Machine-learning estimates, not calculations

| crystal | functional | remark | result |
|---|---|---|---|
| W₂B(101)–Au(111) interface | estimated r²SCAN+rVV10 | this method has passed no lab check, and failed one on pairs that react | reversible work per unit area to separate the interface into two free surfaces 3.27 J m-2 |
| Ni₃Sn₄(001) (C2/m) on a CuScO₂(101̄0) (P6₃/mmc) substrate | estimated r²SCAN+rVV10 | this method failed a lab check: work of separation | work per unit area to separate the interface into two free surfaces 0.86 J m-2 |
| CoSi₂(110) (Fm3̄m) on a CdP₂(100) (Pna2₁) substrate | estimated r²SCAN+rVV10 | this method failed a lab check: work of separation | work per unit area to separate the interface into two free surfaces 1.39 J m-2 |
| Ta₅B₆(111) (Cmmm) on a NbP(103) (I4₁md) substrate | estimated r²SCAN+rVV10 | - | work per unit area to separate the interface into two free surfaces 3.15 J m-2 |